Estimates, from a fitted model

For each compound: ML-estimated elastic stiffness c_44 [GPa]; ML-estimated mean atomic volume [Å³]; ML-estimated elastic modulus [GPa]; ML-estimated linear thermal expansivity [10⁻⁶/K]
tetragonal AsMo5Sn2 [I4/mcm]: 90, 16.51, 240, 8.6
Br6Cs4Mn: 5.4, 39.9, 17.3, 36.3
KCl0.8Br0.2: 6.2, 32.1, 22.3, 38.5
Al23Pd54Yb23: 43.5, 16.86, 104, 14.2
Cr2Cs3NaO9Sr: 16.5, 18.51, 44.6, 25.8
Se7V8: 69, 16.50, 128, 14.1
Ge3MoO8: 99, 9.99, 286, 6.8
CsLiCa2F6: 30.5, 14.85, 76, 27.2
NaGeI5: 6.5, 40.1, 13.7, 32.6
hexagonal Ca0.85Sr0.15In2Si2 [P6_3/mmc]: 31.8, 24.3, 76, 14.8
Nb0.8Mo0.2: 30.0, 17.41, 120, 7.1
Mn0.43V0.57: 92, 12.72, 206, 12.0
Fe0.99Zn0.01SiO3: 63, 10.96, 131, 9.7
F2: 1.66, 15.15, 8.9, 44.1
rhombohedral GaLa3Te6 [R-3]: 20.3, 33.3, 53, 13.7
AgIn7Li2: 15.2, 23.1, 42.0, 24.2